Compound  Symmetry  System  Method  Remark  Result
HfSiO4  Cmmm  (100) surface  an ML model of the study of adsorption in HSE06 (starting from r2SCAN+rVV10's structures)  -  adsorption energy of CO by HSE06 -0.43 eV
monoclinic Bi2TaY3S5  C2/m  -  ML-DFT (r2SCAN)  -  shear modulus 23.7 GPa
BaSnO3–PbHfO3 heterointerface, coherently strained to (001)-oriented BaSnO3  -  -  an ML model of a dielectric-dependent hybrid + SOC  this method failed a lab check  electron barrier from the first layer into the second 1.59 eV
ML InSe contacted by TaC(100)  -  -  ML-r2SCAN+rVV10  -  unrelaxed work of separation 0.57 J/m²
Sr2AlWO6  Fm-3m  -  ML-r2SCAN+rVV10  -  bulk modulus 198 GPa
a-Sr35Se33Sb32  -  -  ML-r2SCAN+rVV10  a learned potential made the glass  formation energy -1.05 eV/atom
rhombohedral Cr3PdTe8 (10-14)  R-3m  -  ML-DFT (r2SCAN)  -  work function 5.12 eV
hexagonal GeTeS4  P6_3/mmc  -  ML-r2SCAN+rVV10  -  shear modulus 18.4 GPa
monoclinic VK3O3S  P2_1/m  interstitial Mn (Mn_i), at the defect's most favorable μ limit  ML-r2SCAN with HSE06 band edges  further charges may be stable  formation energy with Fermi level in mid gap 1.67 eV
InTlF4  C2/c  Tl and In on each other's sites, charge: 0  ML-DFT (r2SCAN)  -  energy to exchange two nearby atoms 1.59 eV
a-Si0.75Al0.25O1.41N0.31  -  -  an ML model of a learned potential  -  density 2.51 g/cm³
stack with Sn oxide between amorphous SiO2 and amorphous HfO2  -  -  ML-DFT (r2SCAN)  a learned potential made the glass; this method failed a lab check; the HfO2 is largely crystalline  threshold shift -0.016 V
C40H32N2O2  C2  -  ML-r2SCAN+rVV10  -  formation energy -0.02 eV/atom
monoclinic AlGaSrTe4  C2/m  temperature: 300 K  ML-r2SCAN+rVV10  -  isotopically pure lattice thermal conductivity 1.08 W/(m K)
rhombohedral Cu2Ga2BaGe2Sb7  R-3m  -  ML-r2SCAN+rVV10  -  formation energy -0.16 eV/atom
orthorhombic Li2O2  Immm  Li-on-O antisite (Li_O)  ML-r2SCAN with HSE06 band edges  further charges may be stable  transition level above valence band (+1/0) 1.15 eV
amorphous Si84Mg16 oxide  -  -  an ML model of a learned potential  -  density 2.27 g/cm³
tetragonal Ga5NiSc  P4/mmm  -  ML-DFT (r2SCAN)  -  shear modulus 47.5 GPa
In0.5Al0.5As/In0.75Ga0.25As on InP(110)  -  -  ML-HSE06 + SOC  this method failed a lab check  hole barrier from the first layer into the second -0.36 eV
monoclinic Ni3Zn3Sr4F20  C2/m  -  ML-DFT (r2SCAN)  without LO-TO splitting  highest zone-center phonon 514 cm-1
BaSr7S12  Pnma  S migration by the interstitial mechanism, path: the easiest  ML-r2SCAN+rVV10 on a learned potential's paths  -  migration barrier 0.78 eV
Rb2PtS2(011) [Immm] covered by Ta(110) [Im-3m]  -  -  ML-r2SCAN+rVV10  this method failed a lab check  work of separation 1.25 J/m²
monoclinic ZrZn8Cu16Si7S32 (010)  Cm  from the bulk band edges  ML-DFT (r2SCAN)  -  ionization potential 5.37 eV
tetragonal KLaSbF  P4/nmm  -  ML-hybrid DFT (HSE06)  -  predicted band gap 0.97 eV
Ca3PoZrTi3O12  P2  -  ML-HSEsol  -  predicted band gap 1.56 eV
monoclinic CdAg2SiSe3S (11-2)  Cm  -  ML-r2SCAN+rVV10  -  surface energy 0.49 J/m2
lacunar spinel V4AlS8  F-43m  -  ML-DFT (r2SCAN)  -  bulk modulus 79 GPa
triclinic Cu6As2S (1-11)  P-1  -  ML-DFT (r2SCAN)  -  work function 4.97 eV
cubic Ge3N4 (110)  I-43d  -  ML-DFT (r2SCAN)  -  ionization potential 5.95 eV
ML MoSSe (S side down) contacted by MoSi2(110)  -  -  ML-r2SCAN+rVV10 with HSE06 band edges  this method failed a lab check  electron barrier 0.38 eV
β-AlInxGa1−xO3 (x = 0.5)–β-Al0.75In0.5Ga0.75O3 heterointerface, coherently strained to (010)-oriented β-Ga2O3  -  -  an ML model of a dielectric-dependent hybrid + SOC  this method failed a lab check  electron barrier from the first layer into the second -0.08 eV
LaGaO3–LaGaxSc1−xO3 (x = 0.5) heterointerface, coherently strained to (001)-oriented CaHfO3  -  -  an ML model of a dielectric-dependent hybrid + SOC  this method failed a lab check  electron barrier from the first layer into the second 1.05 eV